Machine-learning estimates for materials that may not exist (not simulated directly)

[ML-r2SCAN+rVV10] P63/mmc TaS2(0001) on P-6m2 WC(10-11) (remark: this method failed a lab check): ideal work of separation (W_sep) = 2.3 J m⁻²